## Rh2RuCaC in No. 162
ML-r²SCAN results
G: 81 GPa

## B6AsF5 in No. 156
ML-r²SCAN results
G: 14.2 GPa

## Ga2Sc2ZnO7 in No. 187
ML-r²SCAN results
G: 69 GPa

## Mg3SbAs in P3m1
ML-r2SCAN+rVV10 results
G: 22.4 GPa

## RbSnTeS in I4/mmm
ML-r²SCAN results
G: 13.0 GPa

## NiCrSc4Cs3O12 in No. 13
ML-r2SCAN+U+rVV10 results
G: 36.4 GPa

## InSrLiTe3 in No. 63
ML-r²SCAN results
G: 11.8 GPa

## Sn2Sr3S7 in No. 55
ML-r²SCAN results
G: 28.7 GPa

## Th2NiN3 in No. 71
ML-r2SCAN+rVV10 results
G: 104 GPa

## Dy8VMo2Ni in Pmmm
ML-DFT-LDA results
G: 29.1 GPa

## trichromium dicarbide in No. 214
ML-r²SCAN results
G: 134 GPa

## Ga8CdZnGe2S16 in No. 8
ML-r²SCAN results
G: 19.8 GPa